rhombohedral PdCoO2(01-12) on top of orthorhombic Sr2Nb2O7(010) | ML-r²SCAN+rVV10 with HSE06 band edges (remark: this method failed a lab check) | Schottky barrier to the conduction band: 0.41 eV
Fm-3m Al(100) on I4/mmm Ba2HfS4(001) | ML-r²SCAN+rVV10 with HSE06 band edges (remark: this method failed a lab check) | Schottky barrier to the conduction band: -0.61 eV
NaCl-type GdSb(100) on top of SnSe(100) (Pnma) | ML-r²SCAN+rVV10 with HSE06 band edges (remark: this method failed a lab check; 4f levels left out) | Schottky barrier to the conduction band: 0.39 eV
trigonal Ta2C(01-11) on top of orthorhombic Sc2S3(001) | ML-r²SCAN+rVV10 with HSE06 band edges (remark: this method failed a lab check) | Schottky barrier to the conduction band: 0.13 eV